Surrogate-model predictions (not simulated directly).

Crystal & Symmetry & System & Method & Depth ΔE of the deepest defect level from the closer of E$_c$ and E$_v$ [eV] \\
\hline
Ag$_2$CdSiSe$_2$S$_2$ & C2, monoclinic & Co-for-Si substitution & ML-r2SCAN, against HSE06's band edges & 0.7 \\
InAlP2 & P-4m2 & interstitial Ga & ML-r2SCAN, against HSE06's band edges & 0.7 \\
Si2BP & I-42d & interstitial Zn & ML-r2SCAN, against HSE06's band edges & 0.25 \\
La$_4$Bi$_2$O$_9$ & P1, triclinic & Mg-for-Bi substitution & ML-r2SCAN, against HSE06's band edges & 0.9 \\
Si & Cmcm, orthorhombic & substitutional Ga impurity & ML-r2SCAN, against HSE06's band edges & 0.15 \\
BaGa2Cu2Te3Se4 & C2 & Ni on Cu's site & ML-r2SCAN+rVV10, against HSE06's band edges & 0.39 \\
SiSeS & P2$_1$/c, monoclinic & H interstitial defect & ML-r2SCAN+rVV10, against HSE06's band edges & 1.8 \\
Ga$_7$BN$_8$ & Cm, monoclinic & Y-for-Ga substitution & ML-r2SCAN, against HSE06's band edges & 0.5 \\